Estimated by a model fitted to DFT

formula  functional  remark  result
P63/mmc Li3P(0001) on R3m Sb2TeSe2(0001)  ML-r²SCAN+rVV10  -  work per unit area to separate the interface into two free surfaces 0.49 J m⁻²
Pnma Cr3C (001)/R-3m CdCl2 (0001) stack  ML-r²SCAN+rVV10  this method failed a lab check: work of separation  work per unit area to separate the interface into two free surfaces 0.94 J m⁻²
P6/mmm BaAg5(10-10) on I41/amd TbPO4(100)  ML-r²SCAN+rVV10  this method failed a lab check: work of separation  work per unit area to separate the interface into two free surfaces 1.02 J m⁻²
Pm-3n Cr3Si (110)/Cmcm Pd3S (001) stack  ML-r²SCAN+rVV10  -  work per unit area to separate the interface into two free surfaces 4.35 J m⁻²
Bi (0001) on corundum-type In2O3 (11−20)  ML-r²SCAN+rVV10  this method failed a lab check: a work of adhesion's change between two substrates  reversible work per unit area to separate the interface into two free surfaces 0.52 J m⁻²
C2/m TiO (20-1)/R-3m Sb (0001) stack  ML-r²SCAN+rVV10  -  work per unit area to separate the interface into two free surfaces 1.12 J m⁻²
Fm-3m Al (100)/P6/mmm ScB2 (11-20) stack  ML-r²SCAN+rVV10  -  work per unit area to separate the interface into two free surfaces 2.96 J m⁻²
Y (0001) on TaN-terminated ε-TaN-type TaN (0001)  ML-r²SCAN+rVV10  this method has passed no lab check, and failed one on pairs that react  reversible work per unit area to separate the interface into two free surfaces 4.23 J m⁻²
P-3m1 MgBr2(0001) on I-42d CuGaSe2(110)  ML-r²SCAN+rVV10  -  work per unit area to separate the interface into two free surfaces 0.16 J m⁻²
Fm-3m TiN (100)/I4_1/amd MoB (001) stack  ML-r²SCAN+rVV10  -  work per unit area to separate the interface into two free surfaces 3.78 J m⁻²
Pm-3m NiAl (110)/R-3c AlF3 (11-20) stack  ML-r²SCAN+rVV10  this method failed a lab check: work of separation  work per unit area to separate the interface into two free surfaces 0.62 J m⁻²
P6/mmm HfB2(10-11) on P63/mcm Nb5N6(0001)  ML-r²SCAN+rVV10  -  work per unit area to separate the interface into two free surfaces 2.73 J m⁻²
Pm-3m BaNbO3 (100)/P4/nmm LaSF (001) stack  ML-r²SCAN+rVV10  this method failed a lab check: work of separation  work per unit area to separate the interface into two free surfaces 1.54 J m⁻²
P4/nmm CaHCl(001) on Ibam Na3AgO2(001)  ML-r²SCAN+rVV10  -  work per unit area to separate the interface into two free surfaces 0.23 J m⁻²
I4_1/amd Sn (100)/P-62m Pd2Si (11-21) stack  ML-r²SCAN+rVV10  -  work per unit area to separate the interface into two free surfaces 1.67 J m⁻²
Fm-3m ZrN (100)/Pm-3m TmMg (110) stack  ML-r²SCAN+rVV10  -  work per unit area to separate the interface into two free surfaces 2.11 J m⁻²
Ga (010) on Mo-terminated Mo3Si (110)  ML-r²SCAN+rVV10  this method has passed no lab check, and failed one on pairs that react  reversible work per unit area to separate the interface into two free surfaces 4.3 J m⁻²
Pm-3m TbMg (100)/P6_3/mmc Hf (10-10) stack  ML-r²SCAN+rVV10  -  work per unit area to separate the interface into two free surfaces 2.69 J m⁻²
P2_1/m Ta2Se3 (10-1)/P4/nmm BaHBr (001) stack  ML-r²SCAN+rVV10  this method failed a lab check: work of separation  work per unit area to separate the interface into two free surfaces 0.3 J m⁻²
Pm-3m SrTl (111)/C2/m TaSb2 (10-1) stack  ML-r²SCAN+rVV10  -  work per unit area to separate the interface into two free surfaces 1.53 J m⁻²
P-6m2 WC (10-10)/Fm-3m Co2MnGa (110) stack  ML-r²SCAN+rVV10  -  work per unit area to separate the interface into two free surfaces 4.62 J m⁻²
Pm-3n V3Ge(111) on R-3m RbDyO2(0001)  ML-r²SCAN+rVV10  this method failed a lab check: work of separation  work per unit area to separate the interface into two free surfaces 0.46 J m⁻²
P6_3/mmc Pm (0001)/P6_3mc ZnS (10-10) stack  ML-r²SCAN+rVV10  this method failed a lab check: work of separation  work per unit area to separate the interface into two free surfaces 2.05 J m⁻²
Pm-3m Ba3SnO (111)/P6_3/mmc Ti (0001) stack  ML-r²SCAN+rVV10  -  work per unit area to separate the interface into two free surfaces 2.34 J m⁻²
Cmc2_1 ZrGeTe4 (010)/Pnma NdRhO3 (100) stack  ML-r²SCAN+rVV10  -  work per unit area to separate the interface into two free surfaces 0.65 J m⁻²
Ti (0001) on BeO (11−20)  ML-r²SCAN+rVV10  this method failed a lab check: a work of adhesion's change between two substrates  reversible work per unit area to separate the interface into two free surfaces 1.91 J m⁻²
I-42d CdSnAs2 (110)/Pnma LaLuO3 (100) stack  ML-r²SCAN+rVV10  -  work per unit area to separate the interface into two free surfaces 1.17 J m⁻²
TiAl(101) on SrVO3(110) (cubic perovskite structure)  ML-r²SCAN+rVV10  this method has passed no lab check, and failed one on pairs that react  reversible work per unit area to separate the interface into two free surfaces 2.34 J m⁻²
P6_222 NbGe2 (0001)/Pm-3m YPd3 (111) stack  ML-r²SCAN+rVV10  -  work per unit area to separate the interface into two free surfaces 3.09 J m⁻²
Fm-3m Al (100)/Pnma Ni2Si (101) stack  ML-r²SCAN+rVV10  -  work per unit area to separate the interface into two free surfaces 3.28 J m⁻²
Pm-3m LaB6(111) on Pm-3m SrMg(100)  ML-r²SCAN+rVV10  -  work per unit area to separate the interface into two free surfaces 1.4 J m⁻²
P6_3/mmc Ti2GaN (10-10)/P6_3/mmc Ti2AlN (10-10) stack  ML-r²SCAN+rVV10  -  work per unit area to separate the interface into two free surfaces 4.21 J m⁻²